Rough figures, taken from calculations and perturbed at random.

Result for Bi incorporated on As or P sites at the In₀.₅Al₀.₅As/InP(001) heterojunction interface (0.72·10¹⁴ at./cm²), approximate r2SCAN level, change in the band offsets of In₀.₅Al₀.₅As relative to InP: -0.02 eV.
Density functional theory with approximate r2SCAN puts the change in the band offsets of Al₀.₂₅Ga₀.₇₅N relative to GaN for Al₀.₂₅Ga₀.₇₅N on GaN(0001) with Cl incorporated interstitially at the interface (2.85·10¹⁴ at./cm²) (remark: a nearly equal site gives another shift) at about 1.1 eV.
If you need the change in the band offsets of Al₀.₂₅Ga₀.₇₅As relative to GaAs for N in place of As at the interface of Al0.25Ga0.75As on GaAs(001) (1.56×10¹⁴ per cm²), approximate HSE06 gives 0.0 eV.
Entry for C substituting for Ge or Si at the Si/Si₀.₇₅Ge₀.₂₅(001) interface (1.66·10¹⁴ at./cm²) (remark: the alloy is an ordered stand-in): approximate r2SCAN change in the band-edge discontinuities (silicon minus Si₀.₇₅Ge₀.₂₅) = 0.01 eV.
For reference, the approximate r2SCAN shift in the band lineup of Ge with respect to Si for tin substituted for germanium or silicon at the interface of Ge grown on Si(001) (0.84·10¹⁴ at./cm²) is about 0.0 eV.
Approximate r2SCAN | InAs on (001) GaSb with P substitution for Sb at the interface (0.66·10¹⁴ at./cm²) | change in the band offsets of InAs relative to GaSb | about 0.0 eV
